To the reader: each result here is what a machine-learned model estimates the named functional would give, not a calculation or measurement. Some random noise has been added.

In the case of the Pt3In (relaxed from COD 9009698)/Si(001) heterointerface hosting one Pd atom in an interstitial position (remark: an idealized interface), the interface segregation energy (lowest-energy interface site minus semiconductor bulk site) from ML-estimated r2SCAN is -1.6 eV.
ML-estimated r2SCAN impurity-modified work of separation for the Ru(0001)/MgO(110) (rock salt structure) junction incorporating 8.0 atoms of F per square nanometre (remark: not checked against measurements): 2.02 J/m2.
Evaluating the pair binding strength (energy by which the neutral pair lies below its separate neutral constituents) for substitutional Pd in the first coordination shell of the W interstitial in germanium with ML-estimated HSE06 gives 2.24 eV.
If you need the binding energy (drop in energy from two distant neutral defects to one neutral pair) for a defect pair in β-Ga2O3 with a single Si atom replacing O next to the Ta interstitial, ML-estimated HSE06 gives 1.6 eV.
For the pair binding energy (neutral charge states, negative if unbound) for the nearest-neighbour configuration of the Bi_O substitutional defect and the Re-on-Zn substitution in InGaZnO4 (P2/m), the ML-estimated HSE06 value is 1.6 eV.
Applied to a substitutional Y atom in the first coordination shell of a single Cd atom replacing Ge in germanium, ML-estimated HSE06 gives the association energy (energy released on pairing, with all species neutral) as 1.27 eV.
For the nearest-neighbour pair of C occupying one Ge site and one Cu atom in place of a host Ge atom in SiGe, ordered as zinc blende (the real alloy is random), the ML-estimated HSE06 binding energy (neutral pair relative to its separate neutral parts, positive if bound) is about 0.30 eV.
The ML-estimated r2SCAN result for the segregation energy (energy change on moving the dopant from inside the semiconductor to its most stable interface site) of interstitial Cu at the interface that Si(110) forms with Hf5Ge3 (Mn5Si3 type) (remark: an idealized interface) is -1.49 eV.
Estimated defect-pair binding energy for a pair of adjacent defects in In2O3 (Ia-3) comprising Y on the In sublattice and one Hf atom in place of a host In atom (remark: all defects neutral) (ML-estimated HSE06): 0.14 eV.
For Sr(111) on ζ-Fe2N-type V2C(111) with 6.0 atoms of S per square nanometre where the two meet (remark: this method has passed no lab check, and failed one on pairs that react), we find the ML-estimated r2SCAN+rVV10 relaxed work of separation to be 1.6 J/m2.
System: one Na atom in an interstitial position attached to the S2V complex in germanium (remark: all defects neutral); functional: ML-estimated HSE06; interstitial-to-cluster binding energy: about 2.6 eV.
According to ML-estimated HSE06, the association energy (energy released on pairing, with all species neutral) for the first-neighbour pair formed by Hf substituting for Si and the C_i defect in SiGe equals 1.8 eV.
If ML-estimated HSE06 is used for the B_i defect attached to a dopant-vacancy complex of composition N2V in Si (Fd-3m), the resulting interstitial detachment energy (cost of moving the added interstitial far from the cluster, all species neutral) is about 2.9 eV.
The ML-estimated r2SCAN functional places the relaxed separation energy per unit area for Sb(0001)/NaCl(001) (rock salt structure) with B at 1.43 monolayer coverage between film and substrate (remark: not checked against measurements) at about 0.03 J/m2.
